Estimates for ideal, clean interfaces

Fm-3m TbTe(100) on Fd-3m Fe3O4(100) | ML-predicted r²SCAN+rVV10 | work of separation 2.1 J/m²
Pd(110)/Pd3S(001) | ML-predicted r²SCAN+rVV10 | work of separation 2.9 J/m²
RhSi(110)/Gd2BiO2(001) | ML-predicted r²SCAN+rVV10 | work of separation 2.5 J/m²
interface between Ga(010) and FeB-type HfSi(111) | ML-predicted r²SCAN+rVV10 (remark: this method has passed no lab check, and failed one on pairs that react) | work of separation 2.3 J/m²
interface between Hf(0001) and FeB-type TiB(101) | ML-predicted r²SCAN+rVV10 (remark: this method has passed no lab check, and failed one on pairs that react) | work of separation 4.8 J/m²
IrO2(110)/PdHg(110) | ML-predicted r²SCAN+rVV10 | work of separation 1.6 J/m²
I-4m2 KGa3(112) on I-4 Cu2ZnGeTe4(001) | ML-predicted r²SCAN+rVV10 | work of separation 1.2 J/m²
P63/mcm Ta5N6(10-10) on Pnma NiGe(001) | ML-predicted r²SCAN+rVV10 | work of separation 2.9 J/m²
TaS2(0001)/ZnSnF6(01-12) | ML-predicted r²SCAN+rVV10 (remark: this method failed a lab check: work of separation) | work of separation 0.2 J/m²
Pd(111)/TiIr3(110) | ML-predicted r²SCAN+rVV10 | work of separation 4.4 J/m²
Ni3N(10-11)/CrO2(100) | ML-predicted r²SCAN+rVV10 | work of separation 2.5 J/m²
ScSb(100)/MgGeN2(100) | ML-predicted r²SCAN+rVV10 (remark: this method failed a lab check: work of separation) | work of separation 1.4 J/m²
Ir3Si(001)/ScS(100) | ML-predicted r²SCAN+rVV10 | work of separation 3.2 J/m²
TiO(201)/Mg2NF(001) | ML-predicted r²SCAN+rVV10 (remark: this method failed a lab check: work of separation) | work of separation 1.6 J/m²
CoPt(001)/AlAs(100) | ML-predicted r²SCAN+rVV10 (remark: this method failed a lab check: work of separation) | work of separation 3.1 J/m²
SiS2(100)/InBO3(10-11) | ML-predicted r²SCAN+rVV10 | work of separation 0.3 J/m²